Properties predicted by machine learning (not calculations).

CuPd(110) on GeO2(110) (rutile structure) by ML-r2SCAN+rVV10 with HSE06 band edges => electron barrier 0.8 eV